formula  space group  case  theory  result
trigonal Cr1 Hf1 O7 Ti1  P-3  (10-14)-oriented surface  ML-r2SCAN meta-GGA  surface energy γ 0.59 J m⁻²
C10H8Br6O4Tl2  P21/c  -  ML-r²SCAN+rVV10  hole effective mass 3.4 m₀